The ML-estimated formation enthalpy shown by the Th-Mn compound ThMn₅ is -0.09 eV atom⁻¹.